Predictions of a model fitted to DFT for known or invented materials

At the ML-HSE06 + SOC level, an Al0.875In0.125As/Zn0.5Mg0.5S0.5Se0.5 heterostructure, coherently strained to (110)-oriented Ge (remark: this method failed a lab check) shows a valence band offset ΔEv (positive if lower in Zn0.5Mg0.5S0.5Se0.5) of 1.45 eV.
At the ML-HSE06 + SOC level, Si/Si0.875Ge0.03125Sn0.09375 on Si(110) (remark: this method failed a lab check) shows a valence band offset ΔEv (positive if lower in Si0.875Ge0.03125Sn0.09375) of -0.45 eV.
At the ML-HSE06 + SOC level, a Cd0.5Zn0.5Se/In0.3125Al0.6875As0.5625Sb0.4375 heterostructure, coherently strained to (001)-oriented Zn0.75Cd0.25Se (remark: this method failed a lab check) shows a valence band offset ΔEv (positive if lower in In0.3125Al0.6875As0.5625Sb0.4375) of -1.19 eV.
At the ML-HSE06 + SOC level, AlSb/GaAs on InAs(001) (remark: this method failed a lab check) shows a valence band offset ΔEv (positive if lower in GaAs) of -0.12 eV.
According to ML-HSE06 + SOC, a CdTe/Cd0.8125Mg0.1875Se0.25Te0.75 heterostructure, coherently strained to (110)-oriented CdTe (remark: this method failed a lab check) has a valence band offset ΔEv (positive if lower in Cd0.8125Mg0.1875Se0.25Te0.75) of 0.18 eV.
According to ML-HSE06 + SOC, a Ga0.8125In0.1875Sb/Al0.6875Ga0.3125As0.5Sb0.5 heterostructure, coherently strained to (001)-oriented GaP (remark: this method failed a lab check) has a valence band offset ΔEv (positive if lower in Al0.6875Ga0.3125As0.5Sb0.5) of 0.93 eV.
According to ML-HSE06 + SOC, a Cd0.3125Hg0.6875S/AlSb heterostructure, coherently strained to (001)-oriented InP (remark: this method failed a lab check) has a valence band offset ΔEv (positive if lower in AlSb) of -1.17 eV.
At the ML-HSE06 + SOC level, an InAs/ZnSe heterostructure, coherently strained to (001)-oriented InP (remark: this method failed a lab check) shows a valence band offset ΔEv (positive if lower in ZnSe) of 0.86 eV.
At the ML-HSE06 + SOC level, a Ge0.90625Si0.09375/Al0.375In0.625As heterostructure, coherently strained to (001)-oriented Si (remark: this method failed a lab check) shows a valence band offset ΔEv (positive if lower in In0.625Al0.375As) of 0.48 eV.
According to ML-HSE06 + SOC, a GaSb/GaP0.25As0.75 heterostructure, coherently strained to (001)-oriented GaAs (remark: this method failed a lab check) has a valence band offset ΔEv (positive if lower in GaAs0.75P0.25) of 1.21 eV.
At the ML-HSE06 + SOC level, Al0.125Ga0.875Sb/Zn0.9375Cd0.0625Te on Al0.625Ga0.375Sb(001) (remark: this method failed a lab check) shows a valence band offset ΔEv (positive if lower in Zn0.9375Cd0.0625Te) of 0.68 eV.
At the ML-HSE06 + SOC level, a Hg0.6875Zn0.1875Cd0.125Te/Zn0.0625Cd0.8125Mg0.125Te heterostructure, coherently strained to (001)-oriented CdTe (remark: this method failed a lab check) shows a valence band offset ΔEv (positive if lower in Zn0.0625Cd0.8125Mg0.125Te) of 0.43 eV.
According to ML-HSE06 + SOC, a Zn0.625Mg0.375S0.9375Te0.0625/Al0.3125In0.6875P heterostructure, coherently strained to (001)-oriented GaAs (remark: this method failed a lab check) has a valence band offset ΔEv (positive if lower in In0.6875Al0.3125P) of -0.78 eV.
According to ML-HSE06 + SOC, a Cd0.5Zn0.5Se/InP0.3125As0.6875 heterostructure, coherently strained to (001)-oriented InP (remark: this method failed a lab check) has a valence band offset ΔEv (positive if lower in InAs0.6875P0.3125) of -0.80 eV.
According to ML-HSE06 + SOC, a Ga0.0625In0.9375As/In0.1875Al0.8125As0.5Sb0.5 heterostructure, coherently strained to (001)-oriented GaSb (remark: this method failed a lab check) has a valence band offset ΔEv (positive if lower in In0.1875Al0.8125As0.5Sb0.5) of -0.04 eV.
At the ML-HSE06 + SOC level, an AlAs/Al0.125Ga0.875As0.625Sb0.375 heterostructure, coherently strained to (001)-oriented AlAs0.8125P0.1875 (remark: this method failed a lab check) shows a valence band offset ΔEv (positive if lower in Al0.125Ga0.875As0.625Sb0.375) of -1.11 eV.